Surrogate-model predictions

Q: What does ML-estimated r2SCAN+rVV10 give for a tetragonal Si₃Ge(210) [diamond structure (310)]/rhombohedral potassium lanthanum sulfide (10-14) stack?
A: The work of interfacial separation is 0.7 J/m^2.

Task: estimate the ML-estimated r2SCAN+rVV10 result for a cubic zinc gallate (110)/tetragonal InGaAs₂(100) [zincblende (110)] stack.
Answer: work of interfacial separation 1.2 J/m^2

Q: What does ML-estimated r2SCAN+rVV10 give for an orthorhombic Ba₃P₄(010)/orthorhombic AlInN₂(100) [wurtzite (11-20)] stack?
A: The work of interfacial separation is 1 J/m^2.

Task: estimate the ML-estimated r2SCAN+rVV10 result for a hexagonal hafnium(0001)/scheelite-type CaZnF₄(001) stack (remark: this method failed a lab check: work of separation).
Answer: work of interfacial separation 2.6 J/m^2

Q: What does ML-estimated r2SCAN+rVV10 give for a tetragonal Zr₃Te(110)/fcc platinum(100) stack?
A: The work of interfacial separation is 6.2 J/m^2.

Q: What does ML-estimated r2SCAN+rVV10 give for I4/mmm OsAl2(001) on F-43m CdTe(100)?
A: The work of interfacial separation is 1.1 J/m^2.

Task: estimate the ML-estimated r2SCAN+rVV10 result for Pm-3m TbZn(111) on Fm-3m ScSb(100).
Answer: work of interfacial separation 1.8 J/m^2

Q: What does ML-estimated r2SCAN+rVV10 give for P63/mmc Zr(10-11) on Pnnm CuSe2(101)?
A: The work of interfacial separation is 4.5 J/m^2.

Q: What does ML-estimated r2SCAN+rVV10 give for a trigonal hafnium ditelluride (0001)/orthorhombic AuSn₄(001) stack?
A: The work of interfacial separation is 0.4 J/m^2.

Q: What does ML-estimated r2SCAN+rVV10 give for a tetragonal Ir₃Si(101)/trigonal strontium metaantimonate (11-20) stack (remark: this method failed a lab check: work of separation)?
A: The work of interfacial separation is 2.3 J/m^2.

Q: What does ML-estimated r2SCAN+rVV10 give for a hexagonal nickel antimonide (10-11)/trigonal Sb₂Te(0001) stack?
A: The work of interfacial separation is 1.3 J/m^2.

Q: What does ML-estimated r2SCAN+rVV10 give for lithium(110) on top of lanthanum oxychloride (001) (remark: this method failed a lab check: a work of adhesion's change between two substrates)?
A: The work of separation (WoS) is 0.5 J/m^2.